# Properties predicted by machine learning for possibly hypothetical materials

Within ML-r2SCAN+rVV10, a-Zr–Y–O–N (29.6 at.% Zr, 6.1 at.% Y, 56.6 at.% O and 7.7 at.% N) (remark: a learned potential made the glass) is found to have a volumetric mass density of 5.45 g/cm^3.
Within ML-DFT-r2SCAN, amorphous CoNbB alloy (atomic ratio Co:Nb:B = 63:16:21) (remark: a learned potential made the glass) is found to have a volumetric mass density of 8.41 g/cm^3.
Within ML-r2SCAN+rVV10, a-GeSiSe (atomic ratio Ge:Si:Se = 16:29:55) (remark: a learned potential made the glass) is found to have a volumetric mass density of 3.69 g/cm^3.
amorphous Ti40Ge36Co24 oxide was studied in ML-r2SCAN+rVV10 (remark: a learned potential made the glass), where its volumetric mass density equals 4.23 g/cm^3.
Within ML-r2SCAN+rVV10, amorphous Si56Te36Bi8 oxide (remark: a learned potential made the glass) is found to have a volumetric mass density of 4.13 g/cm^3.
a-Al–La–B–Si–O–N (20.2 at.% Al, 9.7 at.% La, 6.7 at.% B, 5.5 at.% Si, 41.7 at.% O and 16.2 at.% N) was studied in ML-r2SCAN+rVV10 (remark: a learned potential made the glass), where its volumetric mass density equals 3.94 g/cm^3.
a-Ta13.4Bi7.3Y6.3Si6.3O66.6 was studied in ML-r2SCAN+rVV10 (remark: a learned potential made the glass), where its volumetric mass density equals 6.72 g/cm^3.
Within ML-r2SCAN+rVV10, a-Pb23.2In21.4O55.4 (remark: a learned potential made the glass) is found to have a volumetric mass density of 7.60 g/cm^3.
amorphous CoY alloy (atomic ratio Co:Y = 54:46) was studied in ML-DFT-r2SCAN (remark: a learned potential made the glass), where its volumetric mass density equals 5.93 g/cm^3.
Within ML-r2SCAN+rVV10, amorphous Ge31Ca24Se45 (remark: a learned potential made the glass) is found to have a volumetric mass density of 4.24 g/cm^3.
a-LaSbS (atomic ratio La:Sb:S = 33:42:25) was studied in ML-r2SCAN+rVV10 (remark: a learned potential made the glass), where its volumetric mass density equals 5.86 g/cm^3.
Within ML-r2SCAN+rVV10, amorphous Se27Ag15Sb11Te47 (remark: a learned potential made the glass) is found to have a volumetric mass density of 6.11 g/cm^3.